Estimated by a model fitted to DFT

HfZrO4 (Pc), Ti on Hf's site next to interstitial Co, an ordered alloy
functional: estimated hybrid DFT (HSE06)
remark: shallow levels aren't counted
(-1/-2) CTL above the VBM: 4.97 eV